{"formula": "a-La0.9Hf0.1O1.29Si0.14 gate dielectric on 4H-SiC", "xc": "ML-r2SCAN with hybrid band edges", "remark": "a learned potential made the glass; this method failed a lab check", "electron injection barrier [eV]": 0.4}
{"formula": "a-Zr0.7Ta0.3O2.15 gate dielectric on GaN", "xc": "ML-r2SCAN with hybrid band edges", "remark": "a learned potential made the glass; this method failed a lab check", "electron injection barrier [eV]": 1.3}
{"formula": "a-Al0.5Si0.5O1.07N0.46 gate dielectric on GaN", "xc": "ML-r2SCAN with hybrid band edges", "remark": "a learned potential made the glass; this method failed a lab check", "electron injection barrier [eV]": 2.9}
{"formula": "amorphous Ho0.7Ti0.3O1.2As0.3 on GaN", "xc": "ML-r2SCAN with hybrid band edges", "remark": "a learned potential made the glass; this method failed a lab check; 4f levels left out", "electron injection barrier [eV]": 1.0}
{"formula": "a-Ta0.6Y0.4O2.1 gate dielectric on Si3Ge", "xc": "ML-r2SCAN with hybrid band edges", "remark": "a learned potential made the glass; this method failed a lab check", "electron injection barrier [eV]": 1.3}
{"formula": "a-Mg0.6Hf0.4O1.4 gate dielectric on MoTe2 monolayer", "xc": "ML-r2SCAN with hybrid band edges", "remark": "a learned potential made the glass; this method failed a lab check", "electron injection barrier [eV]": 2.5}
{"formula": "a-Al0.8B0.2O1.5 gate dielectric on 4H-SiC", "xc": "ML-r2SCAN with hybrid band edges", "remark": "a learned potential made the glass; this method failed a lab check", "electron injection barrier [eV]": 1.3}
{"formula": "a-Ti0.8Zr0.2O2 gate dielectric on GaP", "xc": "ML-r2SCAN with hybrid band edges", "remark": "a learned potential made the glass; this method failed a lab check", "electron injection barrier [eV]": 0.2}
{"formula": "a-Mg0.9B0.1O1.05 gate dielectric on GaN", "xc": "ML-r2SCAN with hybrid band edges", "remark": "a learned potential made the glass; this method failed a lab check", "electron injection barrier [eV]": 1.3}
{"formula": "a-Ga0.9N0.1O1.5 gate dielectric on 4H-SiC", "xc": "ML-r2SCAN with hybrid band edges", "remark": "a learned potential made the glass; this method failed a lab check", "electron injection barrier [eV]": -0.9}
{"formula": "a-Hf0.8P0.2O2.1 gate dielectric on GaN", "xc": "ML-r2SCAN with hybrid band edges", "remark": "a learned potential made the glass; this method failed a lab check", "electron injection barrier [eV]": 2.5}
{"formula": "amorphous Bi1O1.09N0.27 on GaN", "xc": "ML-r2SCAN with hybrid band edges", "remark": "a learned potential made the glass; this method failed a lab check", "electron injection barrier [eV]": 0.0}
{"formula": "a-MgCaO2 gate dielectric on GaN", "xc": "ML-r2SCAN with hybrid band edges", "remark": "a learned potential made the glass; this method failed a lab check", "electron injection barrier [eV]": 1.0}
{"formula": "a-La0.9Ca0.1O1.24N0.14 gate dielectric on MoS2 monolayer", "xc": "ML-r2SCAN with hybrid band edges", "remark": "a learned potential made the glass; this method failed a lab check", "electron injection barrier [eV]": 2.9}
{"formula": "amorphous Ti0.7Hf0.3O2 on monolayer MoS2", "xc": "ML-r2SCAN with hybrid band edges", "remark": "a learned potential made the glass; this method failed a lab check", "electron injection barrier [eV]": 0.8}
{"formula": "amorphous Hf0.6Si0.4O2 on monolayer MoS2", "xc": "ML-r2SCAN with hybrid band edges", "remark": "a learned potential made the glass; this method failed a lab check", "electron injection barrier [eV]": 2.5}
{"formula": "a-Ca0.6Sr0.4S gate dielectric on GaN", "xc": "ML-r2SCAN with hybrid band edges", "remark": "a learned potential made the glass; this method failed a lab check", "electron injection barrier [eV]": 1.1}
{"formula": "amorphous AlSmO3 on Si", "xc": "ML-r2SCAN with hybrid band edges", "remark": "a learned potential made the glass; this method failed a lab check; 4f levels left out", "electron injection barrier [eV]": 1.8}
{"formula": "a-TiO1.45N0.36 gate dielectric on GaAs", "xc": "ML-r2SCAN with hybrid band edges", "remark": "a learned potential made the glass; this method failed a lab check", "electron injection barrier [eV]": 0.3}
{"formula": "amorphous Ta0.6Ge0.4O2.3 on GaN", "xc": "ML-r2SCAN with hybrid band edges", "remark": "a learned potential made the glass; this method failed a lab check", "electron injection barrier [eV]": 1.5}
{"formula": "a-Ti0.9Al0.1O1.95 gate dielectric on Ga2AsP", "xc": "ML-r2SCAN with hybrid band edges", "remark": "a learned potential made the glass; this method failed a lab check", "electron injection barrier [eV]": 0.2}
{"formula": "amorphous Sn0.8B0.2O1.38N0.35 on monolayer WS2", "xc": "ML-r2SCAN with hybrid band edges", "remark": "a learned potential made the glass; this method failed a lab check", "electron injection barrier [eV]": -0.3}
{"formula": "a-Si0.8B0.2O1.9 gate dielectric on 4H-SiC", "xc": "ML-r2SCAN with hybrid band edges", "remark": "a learned potential made the glass; this method failed a lab check", "electron injection barrier [eV]": 3.3}
{"formula": "a-Al0.9Zn0.1O1.45 gate dielectric on GaN", "xc": "ML-r2SCAN with hybrid band edges", "remark": "a learned potential made the glass; this method failed a lab check", "electron injection barrier [eV]": 2.3}
{"formula": "a-CaGeO2 gate dielectric on GaN", "xc": "ML-r2SCAN with hybrid band edges", "remark": "a learned potential made the glass; this method failed a lab check", "electron injection barrier [eV]": 1.1}
{"formula": "a-Al0.9Pr0.1O1.5 gate dielectric on InP", "xc": "ML-r2SCAN with hybrid band edges", "remark": "a learned potential made the glass; this method failed a lab check; 4f levels left out", "electron injection barrier [eV]": 2.9}
{"formula": "a-Sn0.8Be0.2Se1.8 gate dielectric on 4H-SiC", "xc": "ML-r2SCAN with hybrid band edges", "remark": "a learned potential made the glass; this method failed a lab check", "electron injection barrier [eV]": -0.2}
{"formula": "a-Al0.5Hf0.5O1.5N0.17 gate dielectric on 4H-SiC", "xc": "ML-r2SCAN with hybrid band edges", "remark": "a learned potential made the glass; this method failed a lab check", "electron injection barrier [eV]": 0.9}
{"formula": "amorphous Nd0.6Ti0.4O1.7 on Si", "xc": "ML-r2SCAN with hybrid band edges", "remark": "a learned potential made the glass; this method failed a lab check; 4f levels left out", "electron injection barrier [eV]": 1.3}
{"formula": "amorphous Si0.5Sn0.5O1.71N0.19 on Si", "xc": "ML-r2SCAN with hybrid band edges", "remark": "a learned potential made the glass; this method failed a lab check", "electron injection barrier [eV]": 0.2}
{"formula": "a-La0.7Y0.3O1.29N0.14 gate dielectric on GaN", "xc": "ML-r2SCAN with hybrid band edges", "remark": "a learned potential made the glass; this method failed a lab check", "electron injection barrier [eV]": 1.2}
{"formula": "amorphous Ti0.8P0.2O2.1 on monolayer WS2", "xc": "ML-r2SCAN with hybrid band edges", "remark": "a learned potential made the glass; this method failed a lab check", "electron injection barrier [eV]": 0.2}